Approximate values from a learned model:

ML-r2SCAN predicts that intermetallic La<sub>2</sub>Sc<sub>4</sub>NiIr (space group Amm2) has an electrical resistivity times electron MFP of 23 ×10⁻¹⁶ Ω m².

ML-r2SCAN gives intermetallic RhPt<sub>5</sub>Zn<sub>4</sub> (space group P4/mmm) an electrical resistivity times electron MFP of 11 ×10⁻¹⁶ Ω m².

ML-r2SCAN gives NiS (nickel sulfide) (space group R3m) an electrical resistivity times electron MFP of 25 ×10⁻¹⁶ Ω m².

ML-r2SCAN predicts that Nb4GaSiC2 (space group P-6m2) has an electrical resistivity times electron MFP of 16 ×10⁻¹⁶ Ω m².

ML-r2SCAN predicts that Fr<sub>3</sub>LiCd<sub>2</sub>F<sub>9</sub> (francium lithium cadmium fluoride) (space group R-3m) has an electrical resistivity times electron MFP of 110 ×10⁻¹⁶ Ω m².

ML-r2SCAN predicts that LiTiB<sub>3</sub> (lithium titanium boride) (space group R-3m) has an electrical resistivity times electron MFP of 21 ×10⁻¹⁶ Ω m².

ML-r2SCAN gives La<sub>4</sub>Al<sub>2</sub>Zn<sub>12</sub>Mo<sub>3</sub>Ru<sub>19</sub> (space group R3m) an electrical resistivity times electron MFP of 19 ×10⁻¹⁶ Ω m².

ML-r2SCAN+rVV10 gives Zr<sub>7</sub>CrSe<sub>2</sub>O<sub>8</sub> (space group C2/m) an electrical resistivity times electron MFP of 49 ×10⁻¹⁶ Ω m².

ML-r2SCAN predicts that ScZrGe (space group P4/nmm) has an electrical resistivity times electron MFP of 21 ×10⁻¹⁶ Ω m².

ML-r2SCAN+rVV10 predicts that intermetallic Ca<sub>2</sub>SnBi<sub>4</sub> (space group I4/mmm) has an electrical resistivity times electron MFP of 13 ×10⁻¹⁶ Ω m².

ML-r2SCAN predicts that intermetallic La<sub>2</sub>RhPd<sub>3</sub>In<sub>2</sub> (space group P3m1) has an electrical resistivity times electron MFP of 17 ×10⁻¹⁶ Ω m².

ML-r2SCAN gives intermetallic Gd<sub>3</sub>Zn<sub>2</sub>In<sub>4</sub>Hg<sub>3</sub> (space group Imm2) an electrical resistivity times electron MFP of 26 ×10⁻¹⁶ Ω m².

ML-r2SCAN gives In<sub>2</sub>AsO (space group Pmmn) an electrical resistivity times electron MFP of 26 ×10⁻¹⁶ Ω m².

ML-r2SCAN predicts that intermetallic Ta<sub>5</sub>Mo<sub>4</sub>Os (space group P-3m1) has an electrical resistivity times electron MFP of 11 ×10⁻¹⁶ Ω m².

ML-r2SCAN gives Ca<sub>2</sub>Pd<sub>7</sub>AlAs<sub>3</sub> (calcium palladium aluminum arsenide) (space group Pc) an electrical resistivity times electron MFP of 28 ×10⁻¹⁶ Ω m².

ML-r2SCAN predicts that W<sub>5</sub>Rh<sub>6</sub>Si (tungsten rhodium silicide) (space group Immm) has an electrical resistivity times electron MFP of 14 ×10⁻¹⁶ Ω m².

ML-r2SCAN gives intermetallic Mg<sub>3</sub>Ir<sub>4</sub>Sn<sub>2</sub> (space group C2/m) an electrical resistivity times electron MFP of 17 ×10⁻¹⁶ Ω m².

ML-r2SCAN gives IrCuGe4 (space group I4/mcm) an electrical resistivity times electron MFP of 39 ×10⁻¹⁶ Ω m².

ML-r2SCAN predicts that Sr<sub>3</sub>Ru<sub>2</sub>PtO<sub>9</sub> (strontium ruthenium platinum oxide) (space group P-3m1) has an electrical resistivity times electron MFP of 40 ×10⁻¹⁶ Ω m².

ML-r2SCAN gives intermetallic ZrZn<sub>2</sub>Ga<sub>2</sub>Mo (space group F-43m) an electrical resistivity times electron MFP of 29 ×10⁻¹⁶ Ω m².

ML-r2SCAN gives YMg2ZnNi4Pt4O (space group P4/mmm) an electrical resistivity times electron MFP of 18 ×10⁻¹⁶ Ω m².

ML-r2SCAN predicts that CeSi<sub>2</sub> (cerium silicide) (space group P6/mmm) has an electrical resistivity times electron MFP of 13 ×10⁻¹⁶ Ω m².

ML-r2SCAN gives intermetallic Ta<sub>7</sub>Ga (space group I4/mmm) an electrical resistivity times electron MFP of 11 ×10⁻¹⁶ Ω m².

ML-r2SCAN gives Mg2Au3Ga (space group P4/mmm) an electrical resistivity times electron MFP of 11 ×10⁻¹⁶ Ω m².

ML-r2SCAN predicts that AgY<sub>4</sub>TeSe<sub>2</sub> (space group P2/m) has an electrical resistivity times electron MFP of 23 ×10⁻¹⁶ Ω m².

ML-r2SCAN+rVV10 gives AcNiGa (space group P4/mmm) an electrical resistivity times electron MFP of 22 ×10⁻¹⁶ Ω m².

ML-r2SCAN predicts that ZrNbSi (space group P4/nmm) has an electrical resistivity times electron MFP of 16 ×10⁻¹⁶ Ω m².

ML-r2SCAN+rVV10 predicts that SbAs (space group I-4) has an electrical resistivity times electron MFP of 249 ×10⁻¹⁶ Ω m².

ML-r2SCAN predicts that intermetallic ZrZn<sub>2</sub> (space group I4<sub>1</sub>/amd) has an electrical resistivity times electron MFP of 17 ×10⁻¹⁶ Ω m².

ML-r2SCAN gives ScLu<sub>2</sub>NiCu<sub>2</sub>Ga<sub>3</sub> (space group Amm2) an electrical resistivity times electron MFP of 14 ×10⁻¹⁶ Ω m².

ML-r2SCAN predicts that intermetallic Cu<sub>3</sub>PtZn<sub>2</sub> (space group C2/c) has an electrical resistivity times electron MFP of 11 ×10⁻¹⁶ Ω m².

ML-r2SCAN predicts that TiCuSb (space group I4/mmm) has an electrical resistivity times electron MFP of 18 ×10⁻¹⁶ Ω m².